At the ML-DFT (r2SCAN) level, Zr4ZnIn2Cu2Pd3 in P-6m2 shows a plasma frequency of 2.61 eV. At the ML-DFT (r2SCAN) level, CaYMg in I4mm shows a plasma frequency of 2.82 eV. At the ML-DFT (r2SCAN) level, Ba4AgAu3 in Pmm2 shows a plasma frequency of 3.59 eV. According to ML-DFT (r2SCAN), Fe12NiGa3 in Pmmm has a plasma frequency of 4.47 eV.